KTaGe2 (space group P212121) / ML-DFT (r2SCAN) / rigidity modulus 27.5 GPa
MgSr4O5 (space group P-3), absolute temperature 300 K / ML-DFT (r2SCAN) / k_L (no isotope scattering) 3.20 W/m-K
Fe2PtO5 (space group Cmcm), (110)-oriented surface, from the bulk band edges / ML-hybrid DFT (HSE06) / VBM depth below vacuum 6.58 eV
Ni7RhSe16 (space group P-3m1) / ML-r²SCAN+U+rVV10 / rigidity modulus 28.6 GPa
Tb2ZnGe3 (space group P6/mmm) / ML-DFT (r2SCAN) (remark: 4f levels left out) / estimated bandgap 0.00 eV
Sn(100)–rock salt-type SrO(110) interface / ML-r²SCAN+rVV10 with HSE06 band edges / electron injection barrier 1.27 eV
La2Y3Ru2 (space group C2/m) / ML-DFT (r2SCAN) / mean linear CTE at 300 K 9.4 ppm/K
In0.25Ga0.75Sb/InAs0.0625P0.9375 on Al0.8125Ga0.1875Sb(001) / ML-HSE06+SOC (remark: this method failed a lab check) / CBO (InAs0.0625P0.9375 − In0.25Ga0.75Sb) -0.34 eV